A fitted model's guesses for real and hypothetical materials (not simulated directly)

With ML-r2SCAN+rVV10, we obtain for a Ta(110)/Ta-terminated Ta2B(001) (CuAl2 type) stack (remark: this method failed a lab check) a work of separation of 5.11 J/m².

With ML-HSE06, we obtain for SrMgSiO4 (Pnma) an estimated band gap of 6.04 eV.

Calculations on CoSb3RhW4 (P63/mmc) with ML-r2SCAN yield a formation energy of 0.12 eV per atom.

Calculations on K2PrSbS4 (C2) with ML-r2SCAN yield a mean linear thermal expansion at 300 K of 19.8 ppm/K.

With ML-RPBE, we obtain for a (20-1) slab of Sc5Se6S2 (P21) an adsorption energy of H by RPBE of 0.13 eV.

With ML-DD-RSH-CAM, we obtain for a Sr monovacancy (V_Sr) in SrAgH24C22N4O11 (P-1) (remark: further charges may be stable) a transition level above valence band (0/-1) of 1.97 eV.

Calculations on Gd2Sn4CN6 (P21/c) with ML-r2SCAN yield a mean electron effective mass of 0.29 electron masses.

Calculations on a-HfSnOx (Hf:Sn = 69:31) with ML-r2SCAN+rVV10 (remark: a learned potential made the glass) yield a Young's modulus of 142 GPa.

With ML-r2SCAN, we obtain for CaDyScSe4 (P2/m) a shear modulus of 31.9 GPa.

With ML-r2SCAN with hybrid band edges, we obtain for a Ga0.6Y0.4O0.91N0.39 gate dielectric on GaN (remark: a learned potential made the glass; this method failed a lab check) an electron barrier of 0.59 eV.

Calculations on Y6Co13In (I4/mcm) with ML-r2SCAN yield a bulk modulus of 105 GPa.

Calculations on GdMo16O44 (P1) with ML-r2SCAN+U yield a shear modulus of 27.6 GPa.

Calculations on Ga(001)/Li2S(111) with ML-r2SCAN+rVV10 with HSE06 band edges (remark: this method failed a lab check) yield an electron barrier of 1.87 eV.

Calculations on AlHfSe (P4/nmm) with ML-HSE06 yield an estimated band gap of 0.00 eV.

With ML-r2SCAN, we obtain for a Ni2Ge/Ga2AsSb(110) Schottky junction an interface energy of 0.80 J/m².

Calculations on β-Al0.75In0.25GaO3/β-Al1.5Ga0.5O3 on β-Ga2O3(010) with an ML model of a dielectric-dependent hybrid with spin–orbit coupling (remark: this method failed a lab check) yield a hole barrier from the first layer into the second of 0.15 eV.

Calculations on the (111) surface of Sc4Rh7Ir6 (Im-3m) with ML-r2SCAN yield a surface energy of 2.19 J/m².

With ML-r2SCAN+rVV10, we obtain for MgRh3Be (Pm-3m) a formation energy of -0.35 eV per atom.

With ML-r2SCAN, we obtain for a dilute Pt solute in Hf (P63/mmc) a heat of solution from its element of -0.97 eV.

With ML-r2SCAN, we obtain for Ni3Ta deposited on HfO2 (remark: a learned potential made the glass; this method failed a lab check) an effective work function of 4.10 eV.

With ML-r2SCAN+rVV10, we obtain for a CdCN2(11-20)/Na2S5(011) junction (remark: this method failed a lab check) a work of separation of 0.45 J/m².

Calculations on Cu3TaTe4 (Fmm2) with ML-GW (G0W0@r2SCAN) yield an estimated band gap of 1.43 eV.

Calculations on P4/nmm BaZrN2(001) on P63mc BeO(0001)A with ML-r2SCAN+rVV10 with HSE06 band edges yield a valence offset (film less substrate) of 3.04 eV.

With ML-r2SCAN with HSE06 band edges, we obtain for a Ta3Sn/ZnSe(001) Schottky junction (remark: this method failed a lab check) an electron barrier of 1.22 eV.

With ML-r2SCAN, we obtain for Al3Zn6Ru2N7O20 (R3) an electronic permittivity by r2SCAN of 3.80.

With ML-r2SCAN, we obtain for ZrMoTe2S2 (P-3m1) a plasma frequency of 1.20 eV.

With ML-r2SCAN, we obtain for F in Cu at 500 K a free energy of segregation to grain boundaries of -0.97 eV.

With ML-r2SCAN+rVV10, we obtain for RuOBr2 (Immm) a hole mass of 0.40 m_e.

Calculations on a Cu(111)/Zr-terminated CaZrO3(010) (orthorhombic perovskite type) stack with ML-r2SCAN+rVV10 (remark: this method failed a lab check) yield a work of separation of 1.18 J/m².

Calculations on Mo3Ga on AlN(0001) with ML-r2SCAN yield an interface energy of 2.66 J/m².

Calculations on KCu2I3 (Pnma) with ML-r2SCAN+rVV10 yield an estimated band gap of 2.48 eV.

Calculations on amorphous gallium oxynitride (GaO1.348N0.101) with ML-r2SCAN (remark: a learned potential made the glass) yield a formation energy of -2.13 eV/atom.